Task: estimate the ML-r2SCAN result for Hf₆K₂N₃S₆ (P3̄1m).
Answer: rms Fermi velocity 5.18 ×10⁵ m/s

Task: estimate the ML-r2SCAN result for Cu₆ZnY (P4/mmm).
Answer: rms Fermi velocity 6.26 ×10⁵ m/s

Q: What does ML-r2SCAN give for Zn₂Pd₂MgBi₂ (C2/m)?
A: The rms Fermi velocity is 7.19 ×10⁵ m/s.

Q: What does ML-r2SCAN give for Mn₆TaTb (P6₃/mmc)?
A: The rms Fermi velocity is 1.55 ×10⁵ m/s.

Task: estimate the ML-r²SCAN+rVV10 result for MnSr₂Sb (Pnma).
Answer: rms Fermi velocity 1.84 ×10⁵ m/s

Task: estimate the ML-r2SCAN result for La3CuAg (P-1).
Answer: rms Fermi velocity 2.44 ×10⁵ m/s

Q: What does ML-r2SCAN give for InMn₂Sc₃ (P4/mmm)?
A: The rms Fermi velocity is 3.72 ×10⁵ m/s.

Task: estimate the ML-r2SCAN result for Nb₆Ti₅Ta₄Sc (Fd3̄m).
Answer: rms Fermi velocity 2.39 ×10⁵ m/s

Task: estimate the ML-r2SCAN result for Bi₃Zr₂La₃N₅ (P2/m).
Answer: rms Fermi velocity 7.35 ×10⁵ m/s

Q: What does ML-r2SCAN give for Zr₂Y₃MgO₆ (C2/m)?
A: The rms Fermi velocity is 3.88 ×10⁵ m/s.

Q: What does ML-r2SCAN give for AgPt₄Ba₂As₃ (P4̄m2)?
A: The rms Fermi velocity is 5.34 ×10⁵ m/s.

Task: estimate the ML-r²SCAN+rVV10 result for Gd₅Sb₃ (P6₃/mcm).
Answer: rms Fermi velocity 3.25 ×10⁵ m/s